Surrogate-model predictions

Compound; Symmetry; Case; Theory; Remark; (−1/−2) charge transition level above the VBM [eV]
α-Al2O3; R-3c; vacancy of Al next to interstitial Cr; ML-predicted HSE; shallow levels aren't counted; 5.09